At the ML-r²SCAN+U level, LuFe4Au3O12 in Im-3 shows a tensile modulus of 229 GPa.
According to ML-r²SCAN, Na3SrOF6 in P212121 has a 13 component of the elastic stiffness tensor in Voigt notation of 28 GPa.
At the ML-r²SCAN level, Na₂CdAsH in P2₁/m shows a CB1–CB2 separation of 0.41 eV.
According to ML-r²SCAN+U shifted to the HSE06 gap, K₂Cr(CO₃)(PO₄) in P2₁/m has a direct contribution to the absorption coefficient at 589 nm of 0.0 per μm.